Machine-learning estimates, not calculations

Crystal & Space group & Case & Functional & Result \\
\hline
SnO & - & mobile interstitial H carrying total charge -1, tetragonal & surrogate HSE06 & migration barrier 0.5 eV \\
Ga2O3 & - & -4 state of Cd on Ga moving with a neighbouring V_Ga, β-phase & ML-estimated r2SCAN & migration barrier 2.09 eV \\
AlAs (aluminum arsenide) & - & interstitial vanadium diffusion, charge state 0 & estimated HSE06 & migration barrier 1.43 eV \\
SiC & P63mc & cadmium hopping via vacancies, 4H, on C's site, paired with a vacancy of C, charge 0 & estimated r2SCAN & diffusion barrier 5.18 eV \\
Ge & - & Ca substituting Ge and migrating via a Ge vacancy with charge -2, diamond-cubic & ML-estimated HSE06 & migration barrier 1.98 eV \\
ZnTe & F-43m & C hopping via vacancies, zinc-blende, on Te's site, paired with a vacancy of Te, charge +2 & ML-predicted r2SCAN & migration enthalpy 1.62 eV \\
ZrO2 & - & interstitially diffusing Ru in charge state 0, monoclinic & ML-r2SCAN & long-range migration barrier 2.47 eV \\
ZnS & F-43m & interstitial W diffusion, zinc-blende, charge 0 & ML-estimated r2SCAN & kinetic barrier to long-range diffusion 1.16 eV \\
C & - & Ag(i) with charge +1, diamond-cubic & ML-predicted HSE06 & diffusion barrier 2.54 eV \\
GaSb & F-43m & vacancy-mediated Hf_Ga (V_Ga partner) with charge -4, zinc-blende & surrogate r2SCAN & rate-limiting migration barrier 2.03 eV \\
rock-salt TiC & - & C-site Au with an adjacent C vacancy & surrogate r2SCAN & hopping barrier for long-range diffusion 4.98 eV \\
CdTe & F-43m & mobile interstitial Ti in charge state +2, zinc-blende & estimated HSE06 & long-range migration barrier 1.08 eV \\
HfO2 & - & Se interstitial carrying total charge 0, polar orthorhombic & surrogate r2SCAN & energy barrier for diffusion (excluding formation) 1.08 eV \\
Y2O3 & Ia-3 & sulfur hopping via vacancies, bixbyite, on O's site, paired with a vacancy of O, charge 0 & surrogate HSE06 & migration enthalpy 2.9 eV \\
rhombohedral LaAlO3 & - & interstitial As carrying total charge +3 & ML-predicted r2SCAN & migration barrier 1.95 eV \\
zinc-blende GaP & - & Be_int in the 0 charge state & ML-estimated r2SCAN & migration barrier 0.83 eV \\